Q: What does ML-r²SCAN give for amorphous As76Y24 oxide (remark: a learned potential made the glass)?
A: The predicted gap with tail states is 3.52 eV.